| Formula | Space group | Case | Theory | Remark | E_vac − E_VBM [eV] |
|---|---|---|---|---|---|
| Ca6ZnGeSe8(111) surface | P21, #4 | - | ML-r2SCAN+rVV10 | - | 4.8 |
| PtMnAs8F24 | Cmm2 | (100) surface | ML-r2SCAN+rVV10 | - | 6.6 |
| Bi3In4S10(1-11) surface | P-1, #2 | - | ML-r²SCAN | - | 5.8 |
| NaGa5S8(001) surface | P-42m, #111 | - | ML-r²SCAN | - | 4.2 |
| Ag2SnTe2S(011) surface | Cc, #9 | - | ML-r²SCAN | - | 5.3 |
| C10H20MgO12 | Pc | (102) surface | ML-r2SCAN+U+rVV10 | - | 6.0 |
| Li4SnO4 | Cmcm | (023) surface | ML-r²SCAN | - | 5.4 |
| As2OF4(010) surface | P-1, #2 | - | ML-r2SCAN+rVV10 | - | 7.6 |
| Y2GeTe4(100) surface | C2/m, #12 | - | ML-r2SCAN+rVV10 | - | 5.2 |
| Ba3SiO5(101) surface | I4/mcm, #140 | - | ML-r²SCAN | - | 4.1 |
| BaLi2GeTe4(110) surface | Ama2, #40 | - | ML-r2SCAN+rVV10 | - | 5.4 |
| Y2Te2S(010) surface | Cmc21, #36 | - | ML-r2SCAN+rVV10 | - | 5.5 |
| PtMoO4(001) surface | P4/n, #85 | - | ML-r2SCAN+U+rVV10 | - | 6.7 |
| Al8Ge3C9(11-20) surface | R-3, #148 | - | ML-r²SCAN | - | 4.3 |
| AgCuHgGeS4(010) surface | Pc, #7 | - | ML-r²SCAN | - | 5.4 |
| GaFeH2Cl4F4(010) surface | P-1, #2 | - | ML-r2SCAN+rVV10 | - | 7.7 |
| Sm3GeS6Cl(001) surface | P21, #4 | - | ML-r²SCAN | 4f levels left out | 6.4 |
| GeS2(001) surface | P42/nmc, #137 | - | ML-PBEsol | - | 5.9 |
| MgGeP2(120) surface | Pna21, #33 | - | ML-r²SCAN | - | 5.4 |
| B2CrO4(110) surface | P4122, #91 | - | ML-r²SCAN | - | 4.7 |
| HfGeBr4Cl2 | P1 | (-121) surface | ML-r²SCAN | - | 7.2 |
| Li2Ga3Cu4B3S12 | P1 | (1-12) surface | ML-r2SCAN+rVV10 | - | 5.3 |
| Zr2HfO6 | P42/mnm | (110) surface | ML-r²SCAN | - | 7.5 |
| Hf3Ta2Cu6I19N3 | P-1 | (001) surface | ML-r²SCAN | - | 5.5 |
| Zr3Sn7O20 | P2/m | (501) surface | ML-r²SCAN | - | 7.5 |
| Ag2PdO3(01-12) surface | R32, #155 | - | ML-r2SCAN+D4 | - | 5.5 |
| Sr2TiTeO6 | Fm-3m | (111) surface | ML-r²SCAN | - | 4.2 |
| Ca3Hg2Se5(100) surface | I-4m2, #119 | - | ML-r2SCAN+rVV10 | - | 5.4 |
| CuMg2Nb2O8(100) surface | C2/c, #15 | - | ML-r²SCAN | - | 6.3 |
| KYHfS4(001) surface | Pmma, #51 | - | ML-r²SCAN | - | 3.8 |
| C13H16O4S2 | P21 | (001) surface | ML-r²SCAN | - | 5.4 |
| ZnSe2F18(10-2) surface | P1, #1 | - | ML-r2SCAN+rVV10 | - | 9.9 |